Estimated by a model fitted to DFT

Task: estimate the estimated r²SCAN+rVV10 result for Pd4S(110)/SrPd2(100).
Answer: work of interfacial separation 2.7 J m⁻²